- Co$_7$BeCs$_2$Ge$_3$As$_5$ in C222: ML-DFT (r2SCAN) lowest plasma frequency 0.67 eV